Neural-network predictions for real and hypothetical materials:

| formula | functional | remark | Young's modulus [GPa] |
|---|---|---|---|
| amorphous Si₀.₈Bi₀.₂O₁.₉ | ML-r2SCAN+rVV10 | a learned potential made the glass | 57 |